Q: What does ML-r2SCAN with HSE06 band edges give for K_Ba in orthorhombic BaMgO2 (Cmcm) (remark: further charges may be stable)?
A: The (0/−1) CTL above the VBM is 0.88 eV.

Task: estimate the ML-r2SCAN+rVV10 with HSE06 band edges result for Cr_Ti in monoclinic Pb2Ti3O8 (C2/m) (remark: further charges may be stable).
Answer: (0/−1) CTL above the VBM 0.76 eV

Task: estimate the ML-r2SCAN with HSE06 band edges result for C_N in orthorhombic Mg8B5N10I (Imma) (remark: further charges may be stable).
Answer: (0/−1) CTL above the VBM 2.15 eV

Task: estimate the ML-r2SCAN+rVV10 with HSE06 band edges result for Li_Hg in tetragonal ordered Zn0.5Hg0.5Te (I-42d) (remark: further charges may be stable).
Answer: (0/−1) CTL above the VBM 0.01 eV

Q: What does ML-DD-RSH-CAM give for interstitial H in Sc2W3O12 (Pbcn) (remark: further charges may be stable)?
A: The (0/−1) CTL above the VBM is 6.78 eV.

Task: estimate the ML-HSE06 result for manganese incorporated on the carbon sublattice in C12H20O4 (P21) (remark: further charges may be stable).
Answer: (0/−1) CTL above the VBM 4.46 eV

Task: estimate the ML-HSE06 result for Be_Al in B1 aluminium nitride (remark: further charges may be stable).
Answer: (0/−1) CTL above the VBM 0.10 eV

Q: What does ML-DD-RSH-CAM give for V on Se's site in AgGa2AsSe2 (I-4m2) (remark: further charges may be stable)?
A: The (0/−1) CTL above the VBM is 0.78 eV.

Q: What does ML-r2SCAN+rVV10 with HSE06 band edges give for P_Te in orthorhombic Cd2ZnTe2Se (Cmc2_1) (remark: further charges may be stable)?
A: The (0/−1) CTL above the VBM is 0.15 eV.

Task: estimate the ML-r2SCAN with HSE06 band edges result for O_P in orthorhombic KGe3P3 (Pmc2_1) (remark: further charges may be stable).
Answer: (0/−1) CTL above the VBM 1.06 eV

Q: What does ML-HSE06 give for Se vacancy in Na3Al4AgSe6O2 (P212121) (remark: further charges may be stable)?
A: The (0/−1) CTL above the VBM is 2.94 eV.

Task: estimate the ML-DD-RSH-CAM result for Si on P's site in BaSiP2 (I-42d) (remark: further charges may be stable).
Answer: (0/−1) CTL above the VBM 0.92 eV

Task: estimate the ML-r2SCAN with HSE06 band edges result for Al on Ti's site in In2Ti2O7 (C2/m) (remark: further charges may be stable).
Answer: (0/−1) CTL above the VBM 1.28 eV

Task: estimate the ML-r2SCAN+rVV10 with HSE06 band edges result for Au_Zr in monoclinic ZrSnF6 (P2/c) (remark: further charges may be stable).
Answer: (0/−1) CTL above the VBM 1.55 eV

Q: What does ML-r2SCAN with HSE06 band edges give for C_Te in orthorhombic RhGeTe (Pbca) (remark: further charges may be stable)?
A: The (0/−1) CTL above the VBM is 0.36 eV.

Task: estimate the ML-r2SCAN with HSE06 band edges result for N_S in orthorhombic CuHg2InS4 (Pmn2_1) (remark: further charges may be stable).
Answer: (0/−1) CTL above the VBM 0.14 eV